O5SiTe in P2_1, no. 4, (11-2) facet, from the bulk band edges | ML-HSE | IP 9.94 eV
C2Cl6S in P2_1, no. 4 | ML-HSE | predicted bandgap energy 4.25 eV